Estimates for ideal, clean interfaces

We ran surrogate r2SCAN+rVV10 on hexagonal Ti(10-11) on defect chalcopyrite ZnIn$_{2}$Se$_{4}$(100) (remark: this method failed a lab check: work of separation) and found that its W$_{sep}$ is 2.36 J/m^2. When Pna21 BeSiN2(010) on R-3c AlF3(01-12) is calculated with surrogate r2SCAN+rVV10, the W$_{sep}$ is 1.35 J/m^2. When face-centered cubic Rh(111) on tetragonal SnO$_{2}$(100) is calculated with surrogate r2SCAN+rVV10 (remark: this method failed a lab check: work of separation), the W$_{sep}$ is 1.64 J/m^2. When body-centered cubic W(100) on monoclinic Zn$_{3}$Mo$_{2}$O$_{9}$(101) is calculated with surrogate r2SCAN+rVV10 (remark: this method failed a lab check: work of separation), the W$_{sep}$ is 2.53 J/m^2. When trigonal GeO$_{2}$(10-10) on rhombohedral KBrO$_{3}$(11-20) is calculated with surrogate r2SCAN+rVV10, the W$_{sep}$ is 1.11 J/m^2. We ran surrogate r2SCAN+rVV10 on hexagonal WN(0001) on hexagonal Be(10-11) and found that its W$_{sep}$ is 5.51 J/m^2. We ran surrogate r2SCAN+rVV10 on hexagonal YCu$_{5}$(0001) on NaCl-type InTe(111) and found that its W$_{sep}$ is 1.81 J/m^2. When the Al$_{2}$O$_{3}$(0001) (corundum type)–Mg(0001) interface is calculated with surrogate r2SCAN+rVV10 (remark: this method failed a lab check: a work of adhesion's change between two substrates), the W$_{sep}$ is 1.02 J/m^2. When tetragonal NbPd$_{3}$(001) on hexagonal Cd(0001) is calculated with surrogate r2SCAN+rVV10, the W$_{sep}$ is 2.53 J/m^2. We ran surrogate r2SCAN+rVV10 on Ce(111) on PbWO4(001) (scheelite structure) (remark: this method failed a lab check: a work of adhesion's change between two substrates) and found that its W$_{sep}$ is 1.43 J/m^2. We ran surrogate r2SCAN+rVV10 on cubic LuMg(111) on cubic Fe$_{4}$N(111) and found that its W$_{sep}$ is 3.63 J/m^2. When cubic YbHg(110) on Cu3Au-type NbIr$_{3}$(100) is calculated with surrogate r2SCAN+rVV10, the W$_{sep}$ is 3.34 J/m^2. We ran surrogate r2SCAN+rVV10 on Pb(111) on N-ended TaN(10−12) (tungsten carbide structure) (remark: this method has passed no lab check, and failed one on pairs that react) and found that its W$_{sep}$ is 0.98 J/m^2. We ran surrogate r2SCAN+rVV10 on tetragonal Hf$_{2}$Ge(112) on cubic TbHg(110) and found that its W$_{sep}$ is 2.75 J/m^2. When F-43m CuCl(100) on F-43m ZnS(100) is calculated with surrogate r2SCAN+rVV10, the W$_{sep}$ is 1.7 J/m^2. When P-421m BaSe3(100) on Fm-3m Mg2Sn(111) is calculated with surrogate r2SCAN+rVV10, the W$_{sep}$ is 1.21 J/m^2. When face-centered cubic Pt(110) on hexagonal Mg(0001) is calculated with surrogate r2SCAN+rVV10, the W$_{sep}$ is 4.3 J/m^2. We ran surrogate r2SCAN+rVV10 on CuZn(110) on Ga2O3(0001) (corundum structure) (remark: this method failed a lab check: a work of adhesion's change between two substrates) and found that its W$_{sep}$ is 1.42 J/m^2. When tetragonal PdS(001) on rhombohedral RbPrSe$_{2}$(10-14) is calculated with surrogate r2SCAN+rVV10, the W$_{sep}$ is 0.97 J/m^2. When cubic Laves phase LuIr$_{2}$(100) on cubic SrO(100) is calculated with surrogate r2SCAN+rVV10 (remark: this method failed a lab check: work of separation), the W$_{sep}$ is 1.87 J/m^2. When Pm-3m TbHg(110) on Fm-3m KF(100) is calculated with surrogate r2SCAN+rVV10 (remark: this method failed a lab check: work of separation), the W$_{sep}$ is 0.47 J/m^2. When Al(111) on CeO2(110) (fluorite structure) is calculated with surrogate r2SCAN+rVV10 (remark: this method failed a lab check: a work of adhesion's change between two substrates), the W$_{sep}$ is 1.89 J/m^2. When cubic LaPb$_{3}$(100) on hexagonal Mo$_{2}$GaC(0001) is calculated with surrogate r2SCAN+rVV10, the W$_{sep}$ is 2.92 J/m^2. When MAX-phase Zr$_{2}$InN(0001) on cubic ZrB$_{12}$(111) is calculated with surrogate r2SCAN+rVV10, the W$_{sep}$ is 5.87 J/m^2. When monoclinic TaS$_{3}$(10-2) on tetragonal CuAu(110) is calculated with surrogate r2SCAN+rVV10, the W$_{sep}$ is 0.78 J/m^2. We ran surrogate r2SCAN+rVV10 on orthorhombic TiGe$_{2}$(111) on tetragonal Mo$_{2}$N(100) and found that its W$_{sep}$ is 2.7 J/m^2. When hexagonal NbSe$_{2}$(0001) on corundum-type Mg$_{4}$Nb$_{2}$O$_{9}$(0001) is calculated with surrogate r2SCAN+rVV10 (remark: this method failed a lab check: work of separation), the W$_{sep}$ is 0.6 J/m^2. When MAX-phase Ti$_{2}$GaN(0001) on trigonal Sm$_{2}$O$_{2}$S(0001) is calculated with surrogate r2SCAN+rVV10 (remark: this method failed a lab check: work of separation), the W$_{sep}$ is 2.74 J/m^2. When α-GaGeTe(0001) on cubic LiCl(100) is calculated with surrogate r2SCAN+rVV10, the W$_{sep}$ is 0.22 J/m^2. When monoclinic Ni$_{3}$Sn$_{4}$(001) on hexagonal Hf(10-10) is calculated with surrogate r2SCAN+rVV10, the W$_{sep}$ is 3.19 J/m^2. When hexagonal NbAu$_{2}$(10-11) on tetragonal Pt$_{2}$Si(112) is calculated with surrogate r2SCAN+rVV10, the W$_{sep}$ is 3.13 J/m^2. We ran surrogate r2SCAN+rVV10 on cubic ScSe(100) on tetragonal BaTiO$_{3}$(110) (remark: this method failed a lab check: work of separation) and found that its W$_{sep}$ is 1.66 J/m^2.